Estimates, from a fitted model

Columns: ML-estimated lattice constant c [nm]; ML-estimated bulk modulus [GPa]; ML-estimated energy of formation [eV per atom]; ML-estimated melting point T_m [kelvins]; ML-estimated Debye temperature Θ_D [kelvins]
Cr2.02Co0.98Al [I-4m2], 0.600 154 -0.21 1811 573
GdAl4Ge2Pd [R-3m], 2.898 88 -0.61 1389 356
Sr5InAs [P4/mmm], 1.339 22.8 -0.57 1094 183
Sr3VGa3(SnO7)2 [P321], 0.529 100 -2.5 1645 404
TiNi2Si2 [I4/mmm], 1.007 176 -0.65 1775 472
KMgV3O9 [P-6c2], 0.784 53 -2.5 1257 409
HoBeAgAs2 [P-3m1], 0.615 76 -0.73 1606 289
Ba4SeCl6 [P63mc], 0.782 31.4 -2.8 1261 203